Estimated by a model fitted to DFT

Calculations on B on Hf's site next to S on O's site in monoclinic HfO2 (P21/c) with estimated HSE06 hybrid DFT yield an Eb (neutral defects, positive if bound) of 3.03 eV.